SrB3O7 (space group Pmmn), neutral O vacancy, O-rich
functional: ML-r2SCAN+U
E_f: -0.09 eV

Ba4PtTi2O10 (space group Cmce, #64)
functional: ML-r²SCAN
K0: 102 GPa

Zr2MoN2 (space group P4/nmm, #129)
functional: ML-r2SCAN, quasi-harmonic to first order
αV/3 at 300 K (r2SCAN): 6.0 ppm/K

ZnSiP2 (space group I-42d), (001) surface, from the bulk band edges
functional: ML-r²SCAN
valence band maximum below the vacuum level: 5.90 eV

Fr2MgSe2 (space group Ibam, #72)
functional: ML-r2SCAN+rVV10
shear modulus μ: 6.8 GPa

C5H8ClN5O6 (101) surface (space group P-1, #2), from the bulk band edges
functional: ML-HSE06
valence band maximum below the vacuum level: 7.56 eV

Li4Nb7GaBC7 (space group C2, #5)
functional: ML-r²SCAN
shear modulus μ: 109 GPa

Al3Fe6Si3Ni2Pd (space group Pmma, #51)
functional: ML-r²SCAN
ΔEf: -0.36 eV/atom

Nb2Se (001) on top of ZrTe (10-10)
functional: ML-r2SCAN+rVV10
remark: this method failed a lab check
W_sep: 0.76 J/m²

Sr4SnSe2S3 (100) surface (space group Imm2, #44)
functional: ML-RPBE
E_ads of CO (RPBE): -0.24 eV

ScZr2Ge2 (space group P4/mbm)
functional: ML-r²SCAN
shear modulus μ: 81 GPa

PbSn0.75Hf0.25O3/Sr0.5Ba0.5HfO3 interface, strained to PrScO3 (001)
functional: an ML model of a dielectric-dependent hybrid with spin–orbit coupling
remark: this method failed a lab check
Ec(Ba0.5Sr0.5HfO3) - Ec(PbHf0.25Sn0.75O3): 1.63 eV

Ir (111)–1L HfSe2 interface
functional: ML-r2SCAN+rVV10 with HSE06 band edges
remark: this method failed a lab check
Schottky barrier height for electrons: 0.43 eV

ordered Hf0.5Ti0.5O2 (space group P-1, #2), point defect Ge_Hf
functional: ML-HSE06
remark: further charges may be stable
trap level Et − Ev (+1/0): 0.72 eV

ZrRu2 on AlGaN2 (000-1)
functional: ML-r2SCAN with HSE06 band edges
remark: this method failed a lab check
Schottky barrier height for electrons: 1.26 eV

BaMgZnSn2 (space group I-4m2)
functional: ML-r²SCAN
Drude plasma energy ħΩ_p: 2.35 eV